Values estimated by a neural network for known or invented materials (not simulated directly).

Formula & Symmetry & System & Theory & Remark & Result \\
\hline
trigonal ZnFeSbO₆ & P3̄1c & (101̄0) surface plane, from the bulk band edges & ML-r²SCAN & - & conduction band minimum below the vacuum level 6.5 eV \\
monoclinic CrGeO₃(OH) & Cc & - & ML-r2SCAN shifted to the HSE06 gap & - & absorption threshold for vertical transitions at α = 1 μm⁻¹ 4.7 eV \\
orthorhombic RuOs₂Sn₂ & Immm & - & ML-r²SCAN & - & localised surface plasmon Q factor (−ε1/ε2) for 633 nm light 0.1 \\
hexagonal YCoSi₂ & P6₃/mmc & - & ML-r²SCAN & - & ε2 at 0.75 eV excluding the intraband (Drude) term 26 \\
amorphous (ZnO)₀.₆₅₆(SnO₂)₀.₃₀₂(Ga₂O₃)₀.₀₄₂ & - & - & ML-r2SCAN with HSE06's shift & a learned potential made the glass; this method failed a lab check & n(633 nm) 2.06 \\
C32H28LiO14CuS4 & C2/m & - & ML-r2SCAN + spin-orbit coupling & - & spin splitting of the conduction band 0 meV \\
Sc2PtGe & P21/m & neutral Pt vacancy & ML-r²SCAN & - & vacancy-induced change in total magnetic moment 0.00 μ_B \\
triclinic ordered Cs₀.₅Li₀.₅NH₂SO₃ & P1̄ & - & ML-r²SCAN & - & ωLO,max at Γ 3479 cm⁻¹ \\